Estimated by a model fitted to DFT

ML-predicted r2SCAN+rVV10 run on P4/mmm FePd(101) on Fm-3m Na2Se(110) (remark: this method failed a lab check: work of separation) finished: work of separation = 1.03 J/m2
ML-predicted r2SCAN+rVV10 run on monoclinic Pt6Si5(001)/monoclinic MgV2O6(001) stack (remark: this method failed a lab check: work of separation) finished: work of separation = 0.83 J/m2
ML-predicted r2SCAN+rVV10 run on Pca21 HfO2(110) on Pm-3m K3AuO(110) finished: work of separation = 0.81 J/m2
ML-predicted r2SCAN+rVV10 run on I41/amd Sn(101) on Fm-3m Rh(110) finished: work of separation = 3.91 J/m2
ML-predicted r2SCAN+rVV10 run on P4/nmm TaMoN(001) on I4/mmm SrGa4(103) finished: work of separation = 1.19 J/m2
ML-predicted r2SCAN+rVV10 run on Pmmn CuTe(001) on Fddd RuGa2(001) (remark: this method failed a lab check: work of separation) finished: work of separation = 1.05 J/m2
ML-predicted r2SCAN+rVV10 run on fcc Cu(111)/PuBr3-type DyCl3(010) stack (remark: this method failed a lab check: work of separation) finished: work of separation = 0.58 J/m2
ML-predicted r2SCAN+rVV10 run on tetragonal HfH2(101)/orthorhombic InVO4(010) stack (remark: this method failed a lab check: work of separation) finished: work of separation = 1.97 J/m2